# Approximate values from a learned model (not first-principles results)

When R-3m GaGeTe(0001) on Pnma SrCaSn(100) is calculated with ML-r2SCAN+rVV10 with HSE06 band edges, the valence offset (film less substrate) is -0.7 eV. We ran ML-r2SCAN with HSE06's shift on non-crystalline Zr₀.₆₁Y₀.₃₉O₁.₈₀₅ (remark: a learned potential made the glass; this method failed a lab check) and found that its estimated Tauc gap is 5.2 eV. When HfO₂ with a Fe₃Zr overlayer is calculated with ML-DFT-r2SCAN (remark: a learned potential made the glass; this method failed a lab check), the effective work function is 3.7 eV. We ran ML-DFT-r2SCAN on CeCoC in P2₁/c, #14 and found that its shear modulus is 41 GPa. When non-crystalline La₀.₇₃Si₀.₂₇O₁.₆₃₅ is calculated with ML-DFT-r2SCAN (remark: a learned potential made the glass), the formation energy is -3.5 eV/atom. When RuSi in P6₃/mmc, #194 is calculated with ML-DFT-HSE06, the estimated band gap is 0.0 eV. When ZnCAs₂O₆ in Cm, #8 is calculated with ML-DFT-r2SCAN, the hole mass is 2.9 m_e. We ran ML-DFT-r2SCAN on lanthanum in molybdenum at 850 K and found that its free energy of segregation to grain boundaries is -2.1 eV. When the Al₀.₄₃₇₅Ga₀.₅₆₂₅As–GaP heterointerface on AlAs₀.₅P₀.₅(001) is calculated with ML-HSE06+SOC (remark: this method failed a lab check), the electron barrier from the first layer into the second is -0.2 eV. When MoIr₂Si₂ in I4/mmm, #139 is calculated with ML-DFT-r2SCAN, the estimated band gap is 0.0 eV. We ran ML-r2SCAN+rVV10 on the (001) surface of K₂Sr₂TeS₆ in Amm2, #38 and found that its ionization potential is 3.7 eV. We ran ML-r2SCAN+U on KFe3CoAs2O11 in P-1 and found that its hole mass is 13 m_e.